La$_5$S$_7$(001) slab (space group C2/m) by ML-r²SCAN+rVV10 → surface energy 0.76 J/m2
SnRa$_2$O$_4$ (space group I4/mmm), vacancy-mediated radium self-diffusion, ion charge: 2, path: the easiest by ML-r²SCAN on a learned potential's paths → migration barrier 1.82 eV